Surrogate-model predictions for materials that may not exist (not simulated directly):

As2 Se13 Te2 Ti2 Zr4 (space group P-1, #2), at 300 K | ML-r2SCAN+rVV10 | isotopically pure lattice thermal conductivity 1.57 W/(m K)
Al4 Ga1 N5 (space group Cmc2_1, #36), temperature: 300 | ML-DFT-r2SCAN | mean lattice thermal conductivity with one isotope of each element at 300 K by the Boltzmann equation in r2SCAN 125 W/(m K)
Ag4 Hg1 S8 Si2 Zn1 (space group C2, #5), at 300 K | ML-DFT-r2SCAN | isotopically pure lattice thermal conductivity 0.40 W/(m K)
Zn4MnSe5 (space group P3m1), temperature: 300 | ML-r2SCAN+rVV10 | mean lattice thermal conductivity with one isotope of each element at 300 K by the Boltzmann equation in r2SCAN 12.6 W/(m K)